Machine-learning estimates, not calculations

Task: estimate the estimated r2SCAN+rVV10 result for the Nb(110)–MoO3(100) interface (remark: this method failed a lab check: a work of adhesion's change between two substrates).
Answer: work of separation 3.63 J/m²

Q: What does estimated r2SCAN+rVV10 give for an orthorhombic CaAg(001)/cubic Si(100) stack (remark: this method failed a lab check: work of separation)?
A: The work of separation is 2.31 J/m².

Q: What does estimated r2SCAN+rVV10 give for a tetragonal Mo2N(001)/hexagonal close-packed Lu(0001) stack?
A: The work of separation is 3.55 J/m².

Q: What does estimated r2SCAN+rVV10 give for a rhombohedral NaScO2(0001)/orthorhombic Si2N2O(100) stack?
A: The work of separation is 1.18 J/m².

Q: What does estimated r2SCAN+rVV10 give for a rhombohedral As(0001)/tetragonal Ta5Si3(110) stack?
A: The work of separation is 2.44 J/m².

Q: What does estimated r2SCAN+rVV10 give for the Al(001)–NiSi2(111) interface (remark: this method has passed no lab check, and failed one on pairs that react)?
A: The work of separation is 1.95 J/m².

Q: What does estimated r2SCAN+rVV10 give for a B2 NdZn(110)/orthorhombic In4Te3(010) stack (remark: this method failed a lab check: work of separation)?
A: The work of separation is 1.07 J/m².

Task: estimate the estimated r2SCAN+rVV10 result for Fm-3m Pb(100) on F-43m GaSb(110) (remark: this method failed a lab check: work of separation).
Answer: work of separation 0.59 J/m²

Task: estimate the estimated r2SCAN+rVV10 result for I-42d AgGaSe2(101) on C2/m AlWO4(20-1).
Answer: work of separation 0.73 J/m²

Q: What does estimated r2SCAN+rVV10 give for an orthorhombic Pd3S(110)/tetragonal CoSn2(100) stack?
A: The work of separation is 2.71 J/m².

Q: What does estimated r2SCAN+rVV10 give for Rh(001) on SnO2(100) (rutile structure) (remark: this method failed a lab check: a work of adhesion's change between two substrates)?
A: The work of separation is 2.1 J/m².

Q: What does estimated r2SCAN+rVV10 give for a cubic Mo3Si(100)/tetragonal Mo5Ge3(100) stack?
A: The work of separation is 3.5 J/m².

Q: What does estimated r2SCAN+rVV10 give for a tetragonal TiAl(110)/trigonal Sm2O2S(0001) stack (remark: this method failed a lab check: work of separation)?
A: The work of separation is 1.58 J/m².

Q: What does estimated r2SCAN+rVV10 give for a cubic Ca(100)/cubic HfRu(111) stack?
A: The work of separation is 2.72 J/m².

Q: What does estimated r2SCAN+rVV10 give for a hexagonal V2AlC(0001)/cubic FeCo(110) stack?
A: The work of separation is 5.44 J/m².

Task: estimate the estimated r2SCAN+rVV10 result for an orthorhombic Ir2Si(001)/orthorhombic Bi2TeO5(100) stack (remark: this method failed a lab check: work of separation).
Answer: work of separation 1.07 J/m²

Q: What does estimated r2SCAN+rVV10 give for a cubic Ir3Ge7(110)/cubic CsPbBr3(110) stack (remark: this method failed a lab check: work of separation)?
A: The work of separation is 0.85 J/m².

Task: estimate the estimated r2SCAN+rVV10 result for a cubic LaS(100)/monoclinic CuAl(11-2) stack.
Answer: work of separation 1.48 J/m²

Q: What does estimated r2SCAN+rVV10 give for a hexagonal Be(0001)/orthorhombic YGe3(001) stack?
A: The work of separation is 2.12 J/m².

Q: What does estimated r2SCAN+rVV10 give for Fm-3m Pb(100) on Pm-3m SrTl(110)?
A: The work of separation is 1.08 J/m².

Task: estimate the estimated r2SCAN+rVV10 result for a tetragonal Nb5Si3(101)/B2 TmTl(110) stack.
Answer: work of separation 2.71 J/m²

Task: estimate the estimated r2SCAN+rVV10 result for a cubic BaMoO3(100)/monoclinic As2S3(010) stack (remark: this method failed a lab check: work of separation).
Answer: work of separation 0.81 J/m²

Q: What does estimated r2SCAN+rVV10 give for a TiO2(110) [P42/mnm]/cubic KHgF3(110) stack?
A: The work of separation is 1.31 J/m².

Task: estimate the estimated r2SCAN+rVV10 result for Pm-3m ZrRh3(100) on I4/mmm TiAl3(001).
Answer: work of separation 6.31 J/m²

Q: What does estimated r2SCAN+rVV10 give for the Al(111)–B-terminated Ta2B(001) interface (remark: this method has passed no lab check, and failed one on pairs that react)?
A: The work of separation is 3.13 J/m².

Task: estimate the estimated r2SCAN+rVV10 result for P63/mmc Ti(0001) on I222 Ag2BaSnSe4(001) (remark: this method failed a lab check: work of separation).
Answer: work of separation 2.65 J/m²

Q: What does estimated r2SCAN+rVV10 give for C2/m CuAl(001) on R-3m Bi2Se3(0001) (remark: this method failed a lab check: work of separation)?
A: The work of separation is 0.87 J/m².

Q: What does estimated r2SCAN+rVV10 give for a CrB-type TaB(010)/rhombohedral Bi4Se3(0001) stack?
A: The work of separation is 2.69 J/m².

Q: What does estimated r2SCAN+rVV10 give for a cubic CoAl(111)/CaFe2O4-type SrY2O4(100) stack (remark: this method failed a lab check: work of separation)?
A: The work of separation is 1.11 J/m².

Task: estimate the estimated r2SCAN+rVV10 result for a CsCl-type TbMg(100)/3C-Ag(111) stack.
Answer: work of separation 2.31 J/m²

Task: estimate the estimated r2SCAN+rVV10 result for an orthorhombic Cu3Sn(100)/cubic CoGa(110) stack.
Answer: work of separation 2.65 J/m²

Q: What does estimated r2SCAN+rVV10 give for R-3m Bi(0001) on R-3m KYS2(0001) (remark: this method failed a lab check: work of separation)?
A: The work of separation is 0.23 J/m².